Estimates from a network trained on simulations for known or invented materials

At the ML-r²SCAN+rVV10 level, a neutral Se monovacancy (VSe) in Be2CuGaSe4 (I-42m, tetragonal) (Se-rich) shows a formation energy of 3.37 eV.

At the ML-HSE level, CCaO14P4Zn2 (R-3m, rhombohedral) shows an estimated band gap of 6.34 eV.

At the ML-HSE06+SOC level, the In0.5Ga0.5As/Zn0.125Mg0.875Se interface, (001) orientation, at the in-plane lattice constant of GaSb (remark: this method failed a lab check) shows a hole barrier from the first layer into the second of 1.62 eV.

At the ML model of the study of a defect (r²SCAN, against HSE06's band edges) level, Sb on Ge's site in ZnBeGe2N4 (Pc) (remark: further charges may be stable) shows a defect's formation energy in mid-gap, under the growth that favours it of 2.43 eV.

At the ML-r²SCAN level, BRe2 (0001) (R-3m, rhombohedral) shows a work function of 4.99 eV.

According to ML-r²SCAN, Sc3Rh2Al9 (Immm) has a plasma frequency of 2.95 eV.

According to ML-r²SCAN+U+rVV10, Cl6CuMnTl (P1, triclinic) has a hole mass of 3.7 m_e.

At the ML-r²SCAN+rVV10 level, HfIr3(110) on cubic C(100), lattice match 3 (remark: this method failed a lab check) shows a work of separation of 5.12 J/m².

At the ML-r²SCAN level, CCaGe3N3 (Cmc21, orthorhombic) shows a mean electron effective mass of 0.76 electron masses.

At the ML-r²SCAN level, an amorphous SiO2/HfO2 gate stack with 75% Sn–25% Na oxide dipole layer (remark: a learned potential made the glass; this method failed a lab check; the HfO2 is largely crystalline) shows a threshold shift of -0.449 V.

According to ML-r²SCAN+rVV10 with HSE06 band edges, the AlF3(10-11)/Se(10-10) heterojunction has a valence offset (film less substrate) of -6.83 eV.

According to ML-r²SCAN, CN4Sc3ThTi (P21/m, monoclinic) has an estimated band gap of 0.00 eV.

At the ML-r²SCAN level, Mo3Y on an a-Al2O3 substrate (remark: a learned potential made the glass) shows a unrelaxed work of separation of 2.86 J/m².

At the ML-r²SCAN level, NaTe3Th2 (P-3m1, trigonal) shows a formation energy of -1.32 eV per atom.

At the ML-HSE level, F on the O site (FO) in C2CaMgO6 (R-3, rhombohedral) (remark: further charges may be stable) shows a transition level above valence band (+1/0) of 4.01 eV.

At the ML-r²SCAN level, Mn3Sb on an a-HfO2 substrate, with 2 O/nm² at the interface (remark: a learned potential made the glass) shows a unrelaxed work of separation of 1.67 J/m².

At the ML-r²SCAN level, a neutral B monovacancy (VB) in BMg3N3 (P63/mmc, hexagonal) (B-rich) shows a formation energy of 6.15 eV.

According to ML-r²SCAN with hybrid band edges, amorphous B0.5Ti0.5O1.5N0.17 on GaN (remark: a learned potential made the glass; this method failed a lab check) has an electron barrier of 1.21 eV.

According to ML-HSE06+SOC, In0.3125Ga0.6875As0.375P0.625/Al0.25Ga0.75As on InP(001) (remark: this method failed a lab check) has a hole barrier from the first layer into the second of -0.09 eV.

At the ML-HSE06 on a learned potential's paths level, S vacancy diffusion in EuGeLi2S3Se (Cm, monoclinic) (ion charge: -2, path: the easiest) shows a migration barrier of 0.80 eV.

According to ML-r²SCAN+rVV10, the PtCoO2(11−20)/Fe(110) interface (remark: this method failed a lab check) has a work of separation of 3.50 J/m².

According to ML-r²SCAN, AuVZr2 (P4/mmm, tetragonal) has a resistivity at 300 K of 55 μΩ cm.

At the ML-r²SCAN+rVV10 level, AgFe2InTe4 (I-42m) (at 300 K) shows an isotopically pure lattice thermal conductivity of 2.84 W/(m K).

At the ML-r²SCAN level, La3Pd on an a-ZrO2 substrate, with 7 O/nm² at the interface (remark: a learned potential made the glass; this method failed a lab check) shows an effective work function of 3.52 eV.